These calculated values have been blurred a little, so none is exact

Calculations on Ga on Al's site next to S on N's site in wurtzite AlN (P63mc) with approximate hybrid DFT (HSE06) yield a binding energy (positive if they attract) (Ga_Al(0) + S_N(+1) → Ga_Al–S_N(+1)) of 0.58 eV. Calculations on the (Sn_Hf–V_O) defect complex in monoclinic hafnium dioxide with approximate hybrid DFT (HSE06) yield a binding energy (positive if they attract) (Sn_Hf(0) + v_O(0) → Sn_Hf–v_O(0)) of 1.62 eV. With approximate hybrid DFT (HSE06), we obtain for the (Hf_Ga–Li_Ga) defect complex in monoclinic gallia a binding energy (positive if they attract) (Fermi level at mid-gap) of 0.89 eV. With approximate hybrid DFT (HSE06), we obtain for the (Mg_C–P_C) defect complex in cubic diamond (carbon) a binding energy (positive if they attract) (Fermi level at mid-gap) of 1.74 eV. Calculations on the (F_i–F_i) defect complex in elemental silicon-I with approximate hybrid DFT (HSE06) yield a binding energy (positive if they attract) (F_i(-1) + F_i(+1) → F_i–F_i(0)) of 1.1 eV. With approximate hybrid DFT (HSE06), we obtain for Hf on Al's site next to N on O's site in α-Al2O3 (R-3c) a binding energy (positive if they attract) (Hf_Al(-1) + N_O(-1) → Hf_Al–N_O(-2)) of -0.14 eV. With approximate hybrid DFT (HSE06), we obtain for O on N's site next to Zn on Ga's site in wurtzite GaN (P63mc) a binding energy (positive if they attract) (Fermi level at mid-gap) of 0.67 eV. Calculations on the (Al_In–Mo_In) defect complex in c-indium sesquioxide with approximate hybrid DFT (HSE06) yield a binding energy (positive if they attract) (Al_In(0) + Mo_In(+3) → Al_In–Mo_In(+3)) of 0.51 eV. With approximate hybrid DFT (HSE06), we obtain for Hf on La's site next to a vacancy of O in hexagonal La2O3 (P-3m1) (remark: a level of Hf_La(0) may be missing) a binding energy (positive if they attract) (between neutral defects) of 0.08 eV. With approximate hybrid DFT (HSE06), we obtain for the (P_Si–F_i) defect complex in 4H-carborundum (#186) a binding energy (positive if they attract) (P_Si(+1) + F_i(-1) → P_Si–F_i(0)) of 0.37 eV. Calculations on the (Si_B–V_N) defect complex in hexagonal boron nitride with approximate hybrid DFT (HSE06) yield a binding energy (positive if they attract) (Si_B(+1) + v_N(0) → Si_B–v_N(+1)) of 2.26 eV. With approximate hybrid DFT (HSE06), we obtain for the (La_Zr–Si_Zr) defect complex in m-zirconium oxide a binding energy (positive if they attract) (La_Zr(-1) + Si_Zr(0) → La_Zr–Si_Zr(-1)) of 1.09 eV. Calculations on Al on Zr's site next to Si on Hf's site in HfZrO4 (Pc) (an ordered alloy) with approximate hybrid DFT (HSE06) yield a binding energy (positive if they attract) (Al_Zr(-1) + Si_Hf(+1) → Al_Zr–Si_Hf(0)) of 0.22 eV. Calculations on the (In_Ga–Si_As) defect complex in zinc-blende gallium(III) arsenide with approximate hybrid DFT (HSE06) yield a binding energy (positive if they attract) (Fermi level at mid-gap) of -0.03 eV. With approximate hybrid DFT (HSE06), we obtain for the (F_O–F_O) defect complex in monoclinic indium gallium zinc oxide (#10) (an ordered alloy) a binding energy (positive if they attract) (between neutral defects) of 0.27 eV. With approximate hybrid DFT (HSE06), we obtain for Si on Ge's site next to a vacancy of Ge in rutile GeO2 (P42/mnm) (remark: the host may rearrange around Si_Ge–v_Ge(0); Si_Ge–v_Ge can rearrange into a lower defect; v_Ge(0) can rearrange into a lower defect; the host may rearrange around v_Ge(0); v_Ge can rearrange into a lower defect) a binding energy (positive if they attract) (Si_Ge(0) + v_Ge(0) → Si_Ge–v_Ge(0)) of 0.12 eV.